Sr<sub>x</sub>Pb<sub>1−x</sub>SnO<sub>3</sub> (x = 0.5)/KTa<sub>x</sub>Sb<sub>1−x</sub>O<sub>3</sub> (x = 0.5) heterostructure, strained to KTaO<sub>3</sub> (001) by an ML model of a dielectric-dependent hybrid+SOC (remark: this method failed a lab check) -> conduction-band edge of KTa<sub>0.5</sub>Sb<sub>0.5</sub>O<sub>3</sub> above that of Sr<sub>0.5</sub>Pb<sub>0.5</sub>SnO<sub>3</sub> 0.7 eV
PbHf<sub>x</sub>Ti<sub>1−x</sub>O<sub>3</sub> (x = 0.25)/BiAlO<sub>3</sub> heterostructure, strained to SrTiO<sub>3</sub> (001) by an ML model of a dielectric-dependent hybrid+SOC (remark: this method failed a lab check) -> conduction-band edge of BiAlO<sub>3</sub> above that of PbHf<sub>0.25</sub>Ti<sub>0.75</sub>O<sub>3</sub> -0.1 eV
YScO<sub>3</sub>/SrZrO<sub>3</sub> heterostructure, strained to SrTiO<sub>3</sub> (001) by an ML model of a dielectric-dependent hybrid+SOC (remark: this method failed a lab check) -> conduction-band edge of SrZrO<sub>3</sub> above that of YScO<sub>3</sub> -1.4 eV
β-AlGaO3/β-Al0.25In0.25Ga1.5O3 on β-Al0.5In0.25Ga1.25O3(010) by an ML model of a dielectric-dependent hybrid+SOC (remark: this method failed a lab check) -> conduction-band edge of β-Al<sub>0.25</sub>In<sub>0.25</sub>Ga<sub>1.5</sub>O<sub>3</sub> above that of β-AlGaO<sub>3</sub> -1.1 eV
KTaO3/CaTiO3 on SrTiO3(001) by an ML model of a dielectric-dependent hybrid+SOC (remark: this method failed a lab check) -> conduction-band edge of CaTiO<sub>3</sub> above that of KTaO<sub>3</sub> 0.3 eV
β-Al<sub>0.25</sub>In<sub>0.5</sub>Ga<sub>1.25</sub>O<sub>3</sub>/β-(Al<sub>x</sub>Ga<sub>1−x</sub>)<sub>2</sub>O<sub>3</sub> (x = 0.75) heterostructure, strained to β-Al<sub>0.75</sub>Ga<sub>1.25</sub>O<sub>3</sub> (010) by an ML model of a dielectric-dependent hybrid+SOC (remark: this method failed a lab check) -> conduction-band edge of β-Al<sub>1.5</sub>Ga<sub>0.5</sub>O<sub>3</sub> above that of β-Al<sub>0.25</sub>In<sub>0.5</sub>Ga<sub>1.25</sub>O<sub>3</sub> 1.9 eV
CaSnO3/La0.5Y0.5Al0.5Lu0.5O3 on SrTiO3(001) by an ML model of a dielectric-dependent hybrid+SOC (remark: this method failed a lab check) -> conduction-band edge of La<sub>0.5</sub>Y<sub>0.5</sub>Al<sub>0.5</sub>Lu<sub>0.5</sub>O<sub>3</sub> above that of CaSnO<sub>3</sub> 2.7 eV
BaTiO3/NaSbO3 on LaAlO3(001) by an ML model of a dielectric-dependent hybrid+SOC (remark: this method failed a lab check) -> conduction-band edge of NaSbO<sub>3</sub> above that of BaTiO<sub>3</sub> -0.6 eV
Ba0.5Sr0.5Sn0.5Ge0.5O3/Ba0.5Sr0.5TiO3 on NdGaO3(001) by an ML model of a dielectric-dependent hybrid+SOC (remark: this method failed a lab check) -> conduction-band edge of Ba<sub>0.5</sub>Sr<sub>0.5</sub>TiO<sub>3</sub> above that of Ba<sub>0.5</sub>Sr<sub>0.5</sub>Sn<sub>0.5</sub>Ge<sub>0.5</sub>O<sub>3</sub> 0.9 eV
YScO<sub>3</sub>/Sr<sub>x</sub>Ca<sub>1−x</sub>HfO<sub>3</sub> (x = 0.5) heterostructure, strained to CaTiO<sub>3</sub> (001) by an ML model of a dielectric-dependent hybrid+SOC (remark: this method failed a lab check) -> conduction-band edge of Sr<sub>0.5</sub>Ca<sub>0.5</sub>HfO<sub>3</sub> above that of YScO<sub>3</sub> -0.9 eV
Sr0.5Pb0.5Ti0.75Ge0.25O3/La0.5Y0.5ScO3 on LaAlO3(001) by an ML model of a dielectric-dependent hybrid+SOC (remark: this method failed a lab check) -> conduction-band edge of La<sub>0.5</sub>Y<sub>0.5</sub>ScO<sub>3</sub> above that of Sr<sub>0.5</sub>Pb<sub>0.5</sub>Ti<sub>0.75</sub>Ge<sub>0.25</sub>O<sub>3</sub> 2.7 eV
β-Al0.5In0.25Ga1.25O3/β-AlIn0.5Ga0.5O3 on β-In0.25Ga1.75O3(010) by an ML model of a dielectric-dependent hybrid+SOC (remark: this method failed a lab check) -> conduction-band edge of β-AlIn<sub>0.5</sub>Ga<sub>0.5</sub>O<sub>3</sub> above that of β-Al<sub>0.5</sub>In<sub>0.25</sub>Ga<sub>1.25</sub>O<sub>3</sub> -0.1 eV